A fitted model's guesses for possibly hypothetical materials (not calculations).

| Compound | Space group | Case | Method | Result |
|---|---|---|---|---|
| Ca₂PAt | R-3m, #166 | - | ML-DFT-r2SCAN | E_g (r2SCAN, no SOC) 1.89 eV |
| Ca5(PO4)3Cl | P63/m | at 300 K | ML-DFT-r2SCAN | four-phonon share of heat-carrying phonon scattering in per cent 22.0 |